Rough figures, taken from calculations and perturbed at random

compound	system	method	remark	result
α-Al2O3	nearest-neighbor pair of chlorine at an oxygen site and chlorine at an oxygen site	approximate HSE06	at or just beyond a band edge in HSE06	ε(0/-1) − E_V 8.73 eV
monoclinic HfO2	complex of substitutional Sr on the Hf site and the V_O defect at nearest-neighbour separation	approximate HSE06	the host may rearrange around Sr_Hf–v_O(+2); a lower state of Sr_Hf–v_O(+2) may be missing	transition level above valence band (+2/0) 0.81 eV